## Si<sub>1−x</sub>Ge<sub>x</sub> (x = 0.0625)/Si interface, strained to Ge<sub>0.9</sub>Sn<sub>0.1</sub> (110)
ML-HSE06 + SOC results
estimated energy gap of Si<sub>0.9375</sub>Ge<sub>0.0625</sub>: 0.58 eV

## Al<sub>x</sub>Ga<sub>1−x</sub>Sb (x = 0.4375)/In<sub>0.3125</sub>Al<sub>0.6875</sub>As<sub>0.125</sub>Sb<sub>0.875</sub> interface, strained to InAs<sub>0.5625</sub>Sb<sub>0.4375</sub> (001)
ML-HSE06 + SOC results
estimated energy gap of In<sub>0.3125</sub>Al<sub>0.6875</sub>As<sub>0.125</sub>Sb<sub>0.875</sub>: 1.19 eV